Machine-learning estimates, not calculations

{"compound": "I-4 ZnIn2Se4(100) on P4/nmm LaSF(001)", "method": "ML-estimated r2SCAN+rVV10", "work of separation [J/m²]": 0.29}
{"compound": "fcc Cu(100) on rhombohedral TlSbTe₂(11-20)", "method": "ML-estimated r2SCAN+rVV10", "remark": "this method failed a lab check: work of separation", "work of separation [J/m²]": 1.34}
{"compound": "orthorhombic NbB(001) on antifluorite Na₂Te(110)", "method": "ML-estimated r2SCAN+rVV10", "remark": "this method failed a lab check: work of separation", "work of separation [J/m²]": 0.99}
{"compound": "cubic Laves phase YRh₂(100) on cubic LaCd(100)", "method": "ML-estimated r2SCAN+rVV10", "work of separation [J/m²]": 3.53}
{"compound": "cubic AuZn(110) on tetragonal CoPt(100)", "method": "ML-estimated r2SCAN+rVV10", "work of separation [J/m²]": 3.25}
{"compound": "cubic MgAg(110) on cubic ZrC(100)", "method": "ML-estimated r2SCAN+rVV10", "work of separation [J/m²]": 1.61}
{"compound": "cubic TiW(100) [bcc (100)] on CsCl-type HoRh(100)", "method": "ML-estimated r2SCAN+rVV10", "work of separation [J/m²]": 4.64}
{"compound": "cubic YbHg(100) on fcc Cu(110)", "method": "ML-estimated r2SCAN+rVV10", "work of separation [J/m²]": 2.83}
{"compound": "hexagonal close-packed Lu(0001) on orthorhombic YGe₃(001)", "method": "ML-estimated r2SCAN+rVV10", "work of separation [J/m²]": 2.66}
{"compound": "spinel Ag₂MoO₄(110) on t-ZrO₂(100)", "method": "ML-estimated r2SCAN+rVV10", "work of separation [J/m²]": 1.24}
{"compound": "face-centered cubic Ag(111) on cubic SrCl₂(111)", "method": "ML-estimated r2SCAN+rVV10", "remark": "this method failed a lab check: work of separation", "work of separation [J/m²]": 0.38}
{"compound": "orthorhombic Nb₃B₄(001) on tetragonal WSi₂(001)", "method": "ML-estimated r2SCAN+rVV10", "work of separation [J/m²]": 4.98}
{"compound": "hexagonal HfB₂(0001) on hexagonal TaSi₂(0001)", "method": "ML-estimated r2SCAN+rVV10", "work of separation [J/m²]": 5.2}
{"compound": "trigonal Ta₂C(01-11) on cubic AuZn(110)", "method": "ML-estimated r2SCAN+rVV10", "work of separation [J/m²]": 2.81}
{"compound": "A15 Nb₃Au(110) on fluorite-type DyH₂(110)", "method": "ML-estimated r2SCAN+rVV10", "work of separation [J/m²]": 2.55}
{"compound": "I4/mcm Ta2Ni(211) on Fm-3m Fe3Si(100)", "method": "ML-estimated r2SCAN+rVV10", "work of separation [J/m²]": 5.31}
{"compound": "orthorhombic perovskite-type SrSnO₃(001)/Ce(111) interface", "method": "ML-estimated r2SCAN+rVV10", "remark": "this method failed a lab check: a work of adhesion's change between two substrates", "work of separation [J/m²]": 3.66}
{"compound": "β-Mn-type Mo₃Al₂C(110) on CuAu-type NbIr(110)", "method": "ML-estimated r2SCAN+rVV10", "work of separation [J/m²]": 4.56}
{"compound": "cubic Laves phase YPt₂(100) on monoclinic Pd₇Se₂(001)", "method": "ML-estimated r2SCAN+rVV10", "work of separation [J/m²]": 3.73}
{"compound": "rhombohedral MoB₂(10-11) on hexagonal Mo₂GaC(0001)", "method": "ML-estimated r2SCAN+rVV10", "work of separation [J/m²]": 5.84}
{"compound": "rock salt-type VC(110)/Be(0001) interface", "method": "ML-estimated r2SCAN+rVV10", "remark": "this method has passed no lab check, and failed one on pairs that react", "work of separation [J/m²]": 4.22}
{"compound": "tetragonal CuAu(101) on orthorhombic Ca₂Si(100)", "method": "ML-estimated r2SCAN+rVV10", "remark": "this method failed a lab check: work of separation", "work of separation [J/m²]": 1.7}
{"compound": "cubic NbO(100) on hexagonal YSi₂(10-11)", "method": "ML-estimated r2SCAN+rVV10", "work of separation [J/m²]": 2.39}
{"compound": "Nb(110) on Y2SiO5(−111) (X2 oxyorthosilicate structure)", "method": "ML-estimated r2SCAN+rVV10", "remark": "this method failed a lab check: a work of adhesion's change between two substrates", "work of separation [J/m²]": 1.5}